{"formula": "GdHCl", "sg": "P-4", "xc": "ML-r2SCAN+rVV10", "highest phonon frequency [cm-1]": 1268}
{"formula": "TlBiAs₂", "sg": "#166", "xc": "ML-r2SCAN+rVV10", "highest phonon frequency [cm-1]": 168}
{"formula": "HfZrSc₂Pt₂", "sg": "#62", "xc": "ML-DFT-r2SCAN", "highest phonon frequency [cm-1]": 255}
{"formula": "TmLu2O4Br", "sg": "P4/mmm", "xc": "ML-DFT-r2SCAN", "highest phonon frequency [cm-1]": 665}